ML-r2SCAN gives a dilute Ta solute in Pd (space group Fm-3m) a dissolution energy from the elemental solute of -2.93 eV.